Crystal	Symmetry	System	Theory	Remark	Result
Zn<sub>13</sub>Sr<sub>7</sub>	P-3m1, no. 164	-	ML-DFT-r2SCAN	-	reflectivity at the bottom of the spectral dip 56.9 %
SrBaOS	F-43m, no. 216	-	ML-r2SCAN+rVV10	-	hole DOS effective mass 3.73 m_0
NbCrSr<sub>2</sub>O<sub>6</sub>	I4/m, no. 87	-	ML-r2SCAN+U	-	splitting between the top valence band and the next same-spin band 0.197 eV
Sr6Ni5Sn9Pd4Au12	P-4m2	-	ML-DFT-r2SCAN	-	highest plasma frequency ω<sub>p</sub> in any direction 4.64 eV
HfPd<sub>2</sub>O<sub>6</sub>	P-3, no. 147	-	ML-DFT-r2SCAN	-	hydrostatic bulk modulus 164 GPa
MoRuTcO<sub>6</sub>	C2/c, no. 15	-	ML-DFT-r2SCAN	-	mean atomic volume 10.7 A^3/atom
hexagonal YCuO<sub>2</sub>(11-22)/cubic pyrochlore Ca<sub>2</sub>Nb<sub>2</sub>O<sub>7</sub>(110) interface	-	-	ML-r2SCAN+rVV10	-	minimum interfacial distance 1.96 Å
SiO<sub>2</sub>	I-42d, no. 122	P incorporated on the O sublattice	ML-DFT-HSE06	further charges may be stable	charge-state transition level (+1/0) under the CBM 5.39 eV